Machine-learning estimates, not calculations

According to ML-estimated HSE06 hybrid DFT, the H–C complex (Hᵢ–Cᵢ) in monoclinic zirconia has a binding energy of the complex (neutral defects, > 0 is attractive) of 2.52 eV.
At the surrogate HSE06 hybrid DFT level, a vacancy of N next to interstitial vanadium (V, which isn't a vacancy) in β-Si3N4 in P63/m shows a binding energy of the complex (V(N)× + vanadiumᵢ• → (V(N)-vanadiumᵢ)•, > 0 is attractive) of 3.16 eV.